Neural-network predictions for possibly hypothetical materials

With ML-r2SCAN meta-GGA, we obtain for a (0001)-oriented TaNi surface in P6̄m2 a vacuum work function of 4.7 eV.